At the ML-r2SCAN+rVV10 level, the nickel(001)–Ti-terminated orthorhombic perovskite-type calcium titanate (010) interface (remark: this method failed a lab check) shows a reversible work per unit area to separate the interface into two free surfaces of 1.9 J m⁻².

At the ML-r2SCAN+rVV10 with HSE06 band edges level, a substitutional Cl impurity at the O site (Cl<sub>O</sub>) in Hf<sub>3</sub>Sn<sub>3</sub>Se<sub>7</sub>O<sub>9</sub> (space group No. 2) (remark: further charges may be stable) shows a (+/0) level relative to the valence band maximum of 0.9 eV.

At the ML model of the study of adsorption in HSE06 (starting from r2SCAN's structures) level, a (111)-oriented Pd<sub>5</sub>Te<sub>2</sub> surface (space group No. 15) shows a ΔE_C* (HSE06) of 3.4 eV.

According to an ML model of a learned potential, a-Si<sub>0.52</sub>La<sub>0.45</sub>Ti<sub>0.03</sub>O<sub>1.23</sub>N<sub>0.37</sub> has a mass density ρ<sub>m</sub> of 4.6 g cm⁻³.